Output of a DFT surrogate for materials that may not exist (not calculations)

| Formula | Space group | Theory | Plasmonic figure of merit −ε′/ε″ at 633 nm |
|---|---|---|---|
| Sc₂Ag₂Ru | I4/mmm | ML-r2SCAN meta-GGA | 0.10 |
| Ca₂CuHfSe₅ | Cmc2₁ | ML-r2SCAN+rVV10 | 0.00 |
| Rh2TiPt | P4/mmm | ML-r2SCAN meta-GGA | 0.00 |
| Ca₂Mn₃Ge | R3̄m | ML-r2SCAN meta-GGA | 0.35 |
| Ni₇CuP₂ | I4/mmm | ML-r2SCAN meta-GGA | 0.30 |
| La₅Pb₃Sb | P6₃/mcm | ML-r2SCAN meta-GGA | 0.00 |
| Y2Mg2Ga5Cu4 | P6/mmm | ML-r2SCAN meta-GGA | 0.20 |
| PtAgZn | Amm2 | ML-r2SCAN meta-GGA | 0.60 |
| Zr₃NbZn₂ | P4/mmm | ML-r2SCAN meta-GGA | 0.03 |
| Mg₂Li₅SrB₂ | P4/mbm | ML-r2SCAN meta-GGA | 1.62 |
| Au₂AgBi | Pmmn | ML-r2SCAN meta-GGA | 0.58 |
| YCoPtZn | F-43m | ML-r2SCAN meta-GGA | 0.43 |
| Hf₃Cu₂Ga₄ | Cm | ML-r2SCAN meta-GGA | 0.00 |
| Zn₅Cu₂Re₂Ir₇ | Immm | ML-r2SCAN meta-GGA | 0.07 |
| CaPtSnZn₂ | Imm2 | ML-r2SCAN meta-GGA | 0.70 |
| MgAu₂Zn₄ | R3̄m | ML-r2SCAN meta-GGA | 1.80 |